Within ML-r2SCAN with HSE06 band edges, a substitutional Si impurity at the As site in zinc germanium arsenide (ZnGeAs₂) (space group I-42d) (remark: further charges may be stable) is found to have an acceptor ionization energy (0/−1) of 0.04 eV.

Y₂IrAlGa₄ (space group Amm2) was studied in ML-DFT (r2SCAN), where its formation energy per atom equals -0.77 eV/atom.

Within ML-r2SCAN+rVV10, Al₂HfS₅ (space group P-1) is found to have an electron effective mass m* of 0.70 m₀.

Within ML-DD-RSH-CAM, a substitutional Co impurity at the Se site in Cu₂ZnSiSe₂S₂ (space group C2) (remark: further charges may be stable) is found to have an acceptor ionization energy (0/−1) of 1.92 eV.

Cs₃SnAuI₆ (space group P1) was studied in ML-r2SCAN+rVV10, where its electron effective mass m* equals 0.74 m₀.

Within ML-r2SCAN and r2SCAN+rVV10, K3Sb (space group P63/mmc) is found to have an ε(0) of 10.4.

LaMn₂ (space group Immm) was studied in ML-DFT (r2SCAN), where its intraband plasma frequency equals 2.21 eV.

Within ML-DFT (r2SCAN), the (100) surface of LaSe2 (space group P21/c) is found to have an E_vac − E_VBM of 5.46 eV.